Estimates, from a fitted model

# ML-estimated Debye temperature [K]; ML-estimated atomic volume Ω [Å³]
SiVAs (P4/nmm), 540, 14.6
Fe₂.₂₄₄Mn₀.₃₉₆GeTe₂, 220, 19.5
TiOs₄Sb₁₂, 280, 22
LaCu₃Ni₄Br₁₂ (No. 204), 180, 25
Zr₅SiSb₂, 300, 21
NbPtAu₂, 220, 16.2
CaB₂N, 740, 11.4
Rb₀.₃K₀.₇Cl, 210, 33
Hf₀.₈O₈W₂Zr₀.₂, 320, 17.3
EuSiHgTe₄, 140, 33
ScPdB, 400, 13.6
BiCsMo₄, 200, 24
Na₃ScSn₂Cl₁₀, 190, 27
BaFeAg₂GeSe₅, 180, 25
AlW3, 430, 15.3
MnBi₃Pd, 110, 25